Machine-learning estimates, not calculations

Fd3̄m LaMg₂(110)/I4̄2d ZnSnSb₂(110) | ML-estimated r2SCAN+rVV10 (remark: this method failed a lab check: work of separation) | work of separation 1.9 J/m²
Pm3̄n Cr₃Si(100)/Im3̄m Fe(100) | ML-estimated r2SCAN+rVV10 | work of separation 4.5 J/m²
Pm-3m YZn(110) on Pm-3m FeCo(110) | ML-estimated r2SCAN+rVV10 | work of separation 3.5 J/m²
Fm3̄m HgF₂(111)/Fddd Ag₂SeO₄(001) | ML-estimated r2SCAN+rVV10 | work of separation 0.7 J/m²
Fm-3m NiSi2(111) on I4/mcm Ta2Ni(211) | ML-estimated r2SCAN+rVV10 | work of separation 4.3 J/m²
Fm3̄m Pt(110)/R3̄m HgIn(101̄4) | ML-estimated r2SCAN+rVV10 | work of separation 3.4 J/m²
P4/nmm PaAs₂(001)/F4̄3m SiC(100) | ML-estimated r2SCAN+rVV10 (remark: this method failed a lab check: work of separation) | work of separation 2.9 J/m²
C2/m Nb₂Se(001)/I4/mmm TiGa₃(001) | ML-estimated r2SCAN+rVV10 | work of separation 1.9 J/m²
Os(0001) on BaSO4(100) (baryte structure) | ML-estimated r2SCAN+rVV10 (remark: this method failed a lab check: a work of adhesion's change between two substrates) | work of separation 0.6 J/m²
I4̄ Ni₃P(110)/F4̄3m TiCoSb(100) | ML-estimated r2SCAN+rVV10 (remark: this method failed a lab check: work of separation) | work of separation 2.8 J/m²
Pnma Sr₃SiO(100)/Cmcm Al₂TiO₅(010) | ML-estimated r2SCAN+rVV10 | work of separation 1.2 J/m²
C2/m Ni3Sn4(20-1) on Pm-3m NiAl(111) | ML-estimated r2SCAN+rVV10 | work of separation 3 J/m²